Machine-learning estimates, not calculations

- monoclinic Ga2O3, nearest-neighbour configuration of Ga occupying one O site and Mo at a site normally held by Ga: estimated HSE06 binding energy with pair and constituents neutral 1.72 eV
- θ-Al2O3, Na occupying one Al site with a vacant O site as its nearest neighbour: ML-HSE06 binding energy associated with Na_Al(-2) + v_O(0) → Na_Al–v_O(-2) 0.7 eV
- orthorhombic Si2N2O, B on Si's site next to interstitial Ni: ML-predicted HSE06 binding energy of the complex formed via B_Si(-1) + Ni_i(0) → B_Si–Ni_i(-1) 0.33 eV
- alpha-GaN, Sc on Ga's site next to interstitial Na: ML-predicted HSE06 binding energy when E_F lies at mid-gap 0.11 eV
- zinc-blende InP, fluorine interstitial beside substitutional sodium on the indium sublattice: surrogate HSE06 fixed-charge binding energy (q = -1) 1.23 eV
- diamond-cubic Ge (Fd-3m), nearest-neighbor pair of interstitial cobalt and antimony in place of one germanium atom: surrogate HSE06 stabilization energy of the pair in Sb_Ge(+1) + Co_i(+1) + 2 e⁻ → Sb_Ge–Co_i(0) -0.15 eV
- hexagonal La2O3 (P-3m1), single C interstitial next to Br at a site normally held by O: estimated HSE06 binding energy associated with Br_O(-1) + C_i(-2) → Br_O–C_i(-3) 0.36 eV
- HfZrO4 (Pc), one La atom in place of a host Hf atom and Fe on the Zr sublattice side by side, an ordered alloy: surrogate HSE06 charge-neutral pair binding energy 0.71 eV
- 4H-SiC, B replacing a Si atom next to substitutional Y on the Si sublattice: ML-estimated HSE06 defect-pair binding energy for B_Si(-1) + Y_Si(-1) → B_Si–Y_Si(-2) -0.14 eV
- beta-Si3N4 (P63/m), P_Si-Y_Si complex: ML-HSE06 stabilization energy of the pair in P_Si(-1) + Y_Si(-1) → P_Si–Y_Si(-2) 0.13 eV
- zinc-blende GaAs, F on As's site next to Se on As's site: estimated HSE06 binding energy (positive if they attract) (between neutral defects) 0.48 eV
- monoclinic HfO2, first-neighbour pair formed by Na at an interstitial site and the W_Hf substitutional defect: ML-estimated HSE06 binding energy (attraction positive) for W_Hf(-1) + Na_i(-1) → W_Hf–Na_i(-2) 1.2 eV
- diamond cubic Si (Fd-3m), Se_Si substitution next to an iron atom at an interstitial site: estimated HSE06 energy lowering upon pairing, Se_Si(+1) + Fe_i(+1) → Se_Si–Fe_i(+2) 0.16 eV
- α-quartz SiO2 (P3221), Se in place of one O atom beside Be replacing a Si atom: estimated HSE06 binding energy (positive if they attract) (Be_Si(+1) + Se_O(+2) → Be_Si–Se_O(+3)) 6.33 eV
- bulk 2H-WSe2, interstitial Cr next to interstitial Li: estimated HSE06 neutral binding energy 0.57 eV
- rhombohedral LaAlO3, Ca_La substitution next to a F_i interstitial: ML-HSE06 binding energy (positive if they attract) (Ca_La(-1) + F_i(+1) → Ca_La–F_i(0)) 0.75 eV
- wurtzite AlN (P63mc), Be_i interstitial beside Zr substituting for Al: ML-HSE06 binding energy for Zr_Al(0) + Be_i(0) → Zr_Al–Be_i(0) 1.05 eV
- zincite (ZnO), nearest-neighbor pair of a Cl_i interstitial and copper at a zinc site: ML-HSE06 binding energy in the neutral charge state 1.1 eV
- zinc-blende ZnSe, C_Se substitution next to K at a Zn site: estimated HSE06 binding energy, neutral complex from neutral partners 1.3 eV
- diamond (C), nearest-neighbor pair of Zn in place of one C atom and P substituting for C: estimated HSE06 binding energy (positive if they attract) (P_C(+1) + Zn_C(0) → P_C–Zn_C(+1)) 1.09 eV
- Cu2O (Pn-3m), nearest-neighbour configuration of Na on the Cu sublattice and Si on the Cu sublattice: surrogate HSE06 neutral complex dissociation energy 0.25 eV
- h-BN (P63/mmc), complex of Lu in place of one B atom and a P_B substitution: surrogate HSE06 binding energy (positive if they attract) (Lu_B(0) + P_B(0) → Lu_B–P_B(0)) 0.96 eV
- tetragonal SrTiO3 (I4/mcm), nearest-neighbour pair of one Sn atom in place of a host Ti atom and the Al_Ti substitutional defect: ML-HSE06 charge-neutral pair binding energy -0.03 eV
- hafnon, HfSiO4, P replacing a Hf atom next to Zn in place of one Hf atom: estimated HSE06 binding energy (positive if they attract) (P_Hf(+1) + Zn_Hf(-2) → P_Hf–Zn_Hf(-1)) 0.96 eV